AlP(110) contacted by HfIr3 was studied in ML-r²SCAN with HSE06 band edges (remark: this method failed a lab check), where its electron barrier equals 0.6 eV.
Within ML-r²SCAN+rVV10, N9H15F3O3 [No. 173] is found to have a mean electron mass of 4 m_e.
Within ML-r²SCAN+rVV10, amorphous Ge27Sb14Te59 (remark: a learned potential made the glass) is found to have a density of 5.6 g/cm³.
Re(0001) deposited on CaO(100), fit 2 was studied in ML-r²SCAN+rVV10 (remark: this method failed a lab check), where its work of separation equals 1.0 J/m².